Values estimated by a neural network for known or invented materials (not calculations):

With ML-DFT-r2SCAN, we obtain for Si$_5$AuGa$_2$ (space group Pbam) a predicted energy gap of 0.00 eV.
With ML-DFT-r2SCAN, we obtain for Hf–Te–Se glass (28 at.% Hf, 40 at.% Te and 32 at.% Se) (remark: a learned potential made the glass) a static relative permittivity ε$_r$ of 20.4.
Calculations on Hf$_{10}$Sn$_6$Te$_5$ (space group Cmcm) with ML-DFT-r2SCAN yield a predicted energy gap of 0.00 eV.
Calculations on Bi$_4$Sb$_3$P$_9$ (space group C2/c) with ML-DFT-r2SCAN yield a plasma energy ħω_p of 1.37 eV.
Calculations on an indium-on-cadmium antisite in Cd$_9$In$_{14}$GeS$_{32}$ (space group C2/m) with ML-DFT-HSE06 (remark: further charges may be stable) yield a (0/-) defect level above the top of the valence band of 1.84 eV.
Calculations on CrCo$_7$ (space group P$\bar{6}$m2) with ML-DFT-r2SCAN yield a plasma energy ħω_p of 4.52 eV.
Calculations on a (0 1 2) slab of SrPt$_2$SnBi (space group P2$_1$/m) with an ML model of the study of adsorption in HSE06+D4 (starting from r2SCAN+rVV10's structures) yield an energy of adsorption of hydrogen from D4-corrected HSE06 of -0.37 eV.
With ML-RPBE, we obtain for a (0 0 1) slab of Ta$_4$FeGe (space group P4/mcc) a DFT-RPBE CH$_3$ adsorption energy of -0.05 eV.
Calculations on Zn$_2$CuAg$_2$Sn$_2$PbS$_8$ (space group I$\bar{4}$) with ML-r2SCAN+rVV10 (remark: without LO-TO splitting) yield a highest-frequency Γ mode without LO–TO splitting of 326 cm-1.
With ML-r2SCAN+rVV10 with HSE06 band edges, we obtain for the Ag(111)/YTaO$_4$(010) interface an electron injection barrier of 1.19 eV.
With ML-DD-RSH-CAM, we obtain for a nitrogen interstitial in zirconium(IV) nitride (Zr$_3$N$_4$) (space group P6$_3$/m) (remark: further charges may be stable) a (0/-) defect level above the top of the valence band of 1.56 eV.
Calculations on InGa$_2$P$_3$ (space group Cc) with ML-r2SCANh yield an ε$_s$ of 11.3.